ML-r2SCAN gives Y4TiIr5 [Cmmm] an electronic DOS g(E$_F$) of 0.36 per eV per atom.
ML-r2SCAN+rVV10 and r2SCAN predicts that ordered Mg$_{0.4}$Cd$_{0.2}$Zn$_{0.4}$S [No. 44] has a m* (hole polaron) of 1.3 m_0.
ML-r2SCAN+rVV10 gives R-3m Bi(0001) on Fm-3m CoSi2(111) a work function difference (Bi minus CoSi$_2$) of -1.2 eV.
ML-r2SCAN predicts that Nb$_2$InS (niobium indium sulfide) [No. 160] has a R(450 nm) of 49 %.
ML-r2SCAN predicts that Fe2Ir2ClF17 [Pccn] has a magnetic polarization J of 0.03 T.
ML-r2SCAN gives BaCo$_4$P$_{12}$ (barium cobalt phosphide) [No. 204] a ρ of 5.0 g/cm3.
ML-r2SCAN+rVV10 predicts that Ba$_2$SiSe$_4$ [No. 11] (at a temperature of 300 K) has a phonon thermal conductivity κ$_{ph}$ in grains of size 100 nm of 0.7 W/mK.
ML-r2SCAN gives Lu$_4$AuGaO (lutetium gold gallium oxide) [No. 63] a reflectance R(λ$_{dip}$) of 44 %.
ML-r2SCAN+rVV10 predicts that tetragonal Nb$_4$N$_5$(001) on 4H SiC(11-20) has a closest atomic contact across the interface of 1.8 Å.
ML-r2SCAN gives Y$_3$B$_7$Sc$_2$ [No. 166] a Poisson's ratio of 0.17.
ML-r2SCAN+rVV10 predicts that Cs$_2$LiPa$_2$Se$_6$ (cesium lithium protactinium selenide) [No. 12] has a hole density-of-states effective mass of 15 m_0.
ML-r2SCAN gives CdFeO$_3$Cl [No. 62] a phonon cutoff frequency of 844 cm⁻¹.
ML-r2SCAN+U predicts that ZnNd(CO$_3$)$_2$ [No. 148] (at a temperature of 300 K) has a frequency below which phonons contribute 50% of κ$_L$ of 59 cm⁻¹.
ML-r2SCAN+U gives Ba$_2$LaOsO$_6$ (barium lanthanum osmium oxide) [No. 225] a magnetic polarization J of 0.00 T.
ML-r2SCAN predicts that La4Pt5Au2 [P2/m] has a R(450 nm) of 44 %.
ML-r2SCAN predicts that Zr$_2$AuNi intermetallic [No. 63] has a R(650 nm) of 55 %.
ML-r2SCAN+U predicts that ZnMnCr$_2$O$_6$ (zinc manganese chromium oxide) [No. 146] has an electron effective mass in the ab plane of 3 m_0.
ML-r2SCAN+rVV10 gives SrCa$_5$S$_6$ (strontium calcium sulfide) [No. 12] (at a temperature of 300 K) a median relaxation time τ of the heat carriers of 13 ps.
ML-r2SCAN+rVV10 predicts that ordered Cs$_{0.5}$Li$_{0.5}$GaSe$_2$ [No. 82] has a hole density-of-states effective mass of 1.9 m_0.
ML-r2SCAN+rVV10 predicts that ScBiS$_3$ (scandium bismuth sulfide) [No. 11] (at a temperature of 300 K) has a phonon thermal diffusivity of 2.3 mm²/s.
ML-r2SCAN predicts that VRu2Ta [P-31m] has a ρ × λ (best axis) of 10 ×10⁻¹⁶ Ω m².
ML-r2SCAN+rVV10 predicts that Re2O4F5 [P1] has a rate of change of the band gap with pressure of -29 meV/GPa.
ML-r2SCAN predicts that Mg$_4$Sc$_9$Ga$_5$Ni$_6$Au$_{12}$ [No. 156] has a transverse wave speed c$_T$ of 2.0 km/s.
ML-r2SCAN+rVV10 predicts that Cd$_4$SbTe$_3$ [No. 139] has a magnetic moment per atom of 0.00 Bohr magnetons per atom.